# Output of a DFT surrogate for real and hypothetical materials

Compound	Space group	Method	Cohesive energy [eV/atom]
Ba2PdO4	P21/m	ML-DFT (r2SCAN)	4.69
Pt6CsAl	P4/mmm	ML-DFT (r2SCAN)	5.18
Sr6Mg3In3SbAu5	P-6m2	ML-DFT (r2SCAN)	3.08
MgInCoTe4	I-4	ML-DFT (r2SCAN)	2.96
Fe2HBrCl2	P1	ML-r2SCAN+rVV10	3.42
TlCr5Te8	C2/m	ML-r2SCAN+rVV10	3.35
Zr3TaNbTc3C4	P4mm	ML-DFT (r2SCAN)	7.41
Fe12Sn8Te5P4S10	Imm2	ML-DFT (r2SCAN)	3.80
Ba2GeO4	Cm	ML-r2SCAN+rVV10	5.59
Na2TcF6	P-31m	ML-DFT (r2SCAN)	4.30
KGdO2	P63/mmc	ML-DFT (r2SCAN)	5.56
BaAsS3	P21/c	ML-r2SCAN+rVV10	4.05